Machine-learning estimates, not calculations

crystal & theory & remark & interface separation energy [J m⁻²] \\
\hline
Pm-3m LaZn(100) on I4/mmm Ba2SnO4(001) & surrogate r2SCAN+rVV10 & this method failed a lab check: work of separation & 1.2 \\
Be(0001)/LuS(100) interface & surrogate r2SCAN+rVV10 & - & 2.1 \\
Co$_2$FeAl(111)/YF$_3$(101) interface & surrogate r2SCAN+rVV10 & this method failed a lab check: work of separation & 0.7 \\
Ir(111)/BaPdS$_2$(110) interface & surrogate r2SCAN+rVV10 & this method failed a lab check: work of separation & 1.7 \\
Pnma TcP3(100) on 4H SiC(0001)A & surrogate r2SCAN+rVV10 & - & 3.5 \\
trigonal La$_2$O$_3$(0001)/Ca$_4$Bi$_2$O(001) interface & surrogate r2SCAN+rVV10 & - & 0.9 \\
HfSi(210)/CuBS$_2$(101) interface & surrogate r2SCAN+rVV10 & this method failed a lab check: work of separation & 1.9 \\
BaMoO$_3$(100)/fcc Co(100) interface & surrogate r2SCAN+rVV10 & - & 2.8 \\